Estimates, from a fitted model

# ML-estimated microhardness [GPa]; ML-estimated Young's modulus [GPa]; ML-estimated Debye temperature [K]
ScO12 is 2.1 26 277
ZrEr₂Al₃Rh₂Au is 6.6 120 261
O₃Ti is 6.7 130 530
Zn₈O₅ is 4.7 100 354
Nb₃C₂ is 14 360 565
FeTeSb is 5.0 170 356
NdB₂ (No. 191) is 11 270 560
Cu₃In is 2.9 100 267
SrLi₂Nd₂Si₆ is 5.1 100 385
SrErAgS3 is 2.3 80 263
GeCu₄N₄ is 5.4 120 367
La₂Mg₂Sn₃O₁₁ is 9 200 486
EuTe₄Y₂ (No. 125) is 1.8 55 187
GdHoSiO₅ is 7.5 160 422
Ba₂Sn is 1.0 28 144
SmZrTaNiC₄ is 13 280 510
Ti0.2Mo0.8C is 24 500 759
Cu₁.₇₆₄Ni₁.₁₇₆Ge₀.₃Al₀.₇₆ (No. 221) is 6.4 180 385
Hf₀.₃₇Ge₀.₉₈Zr₀.₃₇Ti₀.₂₆NiSe₀.₀₂ is 8 220 415
Co2BSi3Mo is 12 310 588
Li8Be4P4SO21 is 5.4 120 667
Ga3P is 3.4 100 312
Co₀.₉₆Fe₀.₀₁₅Ni₀.₀₂₉Sb₀.₈₅Ga₀.₁₅S₀.₉₉₆ is 7.8 160 382
Pb₀.₉₈Sr₀.₀₂CO₃ is 1.8 60 269
ZnMnSi (No. 62) is 5.9 170 432
HfTaCeCuGa (No. 229) is 5.8 120 230
Tl₂Ag₂Bi₂S₅ (No. 2) is 0.68 36 155
ScAg3Se3 is 1.0 50 186
Hf₅CuPb₃ is 3.0 140 228
CI₄O₁₂ is 2.5 39 224
Ge₃H₅ is 1.8 28 258
Ga₁₂S is 2.4 78 262